Estimates, from a fitted model

For each compound: ML-estimated bandgap [electron volts]; ML-estimated melting point [kelvins]; ML-estimated thermal conductivity [W/(cm K)]; ML-estimated bulk modulus B [GPa]; ML-estimated hardness [GPa]
CaNiSeO, 1.08 1524 0.0332 60 3.2
Rb2Sm4Cu4S9, 1.87 1392 0.0108 54 2.8
Cd5Ga7Te8P3S3, 1.71 1144 0.0126 44.0 2.7
Rb1.96Cs0.04TiCl6, 2.46 833 0.0073 14.3 1.1
CsMg2B3O7, 6.96 1353 0.0277 58 6.6
KSm(MoO4)2, 3.79 1422 0.0266 61 3.6
Rb3SbTe3, 1.67 870 0.0059 11.6 0.69
InSn0.85Mo0.15AsSe, 0.75 958 0.0139 37.4 2.1